# Neural-network predictions for materials that may not exist (not calculations)

- GdVO3 (#2): ML-HSE06 electronic polarizability volume 7.9 Å³ per formula unit
- Hf(IO3)4 (#2): ML-HSE06 electronic polarizability volume 30.9 Å³ per formula unit
- Ca3Co2O2F6 (#14): ML-HSE06 electronic polarizability volume 13.9 Å³ per formula unit
- La5Tl2Ag3O10 (#2): ML-HSE06 electronic polarizability volume 47.4 Å³ per formula unit
- SrIn2S4 (strontium indium sulfide) (#9): ML-HSE06 electronic polarizability volume 25.2 Å³ per formula unit
- Cs2Ca2(CO3)3 (I213): ML-HSE06 electronic polarizability volume 19.8 Å³ per formula unit
- Ba4RuS6 (#167): ML-HSE06 electronic polarizability volume 44.1 Å³ per formula unit
- Mn6CrO7 (#12): ML-r2SCAN and PBEsol+U electronic polarizability volume 21.9 Å³ per formula unit